# Properties predicted by machine learning for real and hypothetical materials (not simulated directly)

formula	theory	remark	average cation coordination
amorphous Ta60Ti24Zr11Al5 oxide	ML-r2SCAN+rVV10	a learned potential made the glass	5.66
amorphous (In2O3)0.316(HfO2)0.368(PbO)0.224(SnO2)0.092	ML-r2SCAN+rVV10	a learned potential made the glass	5.61
amorphous (SiO2)0.851(Al2O3)0.098(P2O5)0.052	ML-r2SCAN+rVV10	a learned potential made the glass	4.01
amorphous Zr88Zn6Nb4Te2 oxide	ML-r2SCAN+rVV10	a learned potential made the glass	6.38
amorphous (ZnO)0.45(SiO2)0.41(WO3)0.14	ML-r2SCAN+rVV10	a learned potential made the glass	4.23
amorphous (Ta2O5)0.56(B2O3)0.3(Nb2O5)0.14	ML-r2SCAN+rVV10	a learned potential made the glass	4.94
amorphous Zr60Zn18Y12P10 oxide	ML-r2SCAN+rVV10	a learned potential made the glass	5.89
amorphous Ge45Si34Se12Zn9 oxide	ML-r2SCAN+rVV10	a learned potential made the glass	4.08
amorphous La0.8Si0.2O1.07N0.36	ML-r2SCAN+rVV10	a learned potential made the glass	5.91
amorphous (In2O3)0.399(ZnO)0.531(GeO2)0.07	ML-r2SCAN+rVV10	a learned potential made the glass	5.03
amorphous Zr47Ti44Mo9 oxide	ML-r2SCAN+rVV10	a learned potential made the glass	6.08
amorphous (ZrO2)0.597(SiO2)0.298(B2O3)0.105	ML-r2SCAN+rVV10	a learned potential made the glass	5.10
amorphous B0.8Al0.2O0.75N0.5	ML-r2SCAN+rVV10	a learned potential made the glass	3.41
amorphous Hf0.87Zr0.13O0.88N0.75	ML-r2SCAN+rVV10	a learned potential made the glass	5.96
amorphous (HfO2)0.579(P2O5)0.258(SiO2)0.164	ML-r2SCAN+rVV10	a learned potential made the glass	4.93
amorphous Li0.6B0.4O0.71N0.13	ML-r2SCAN+rVV10	a learned potential made the glass	3.70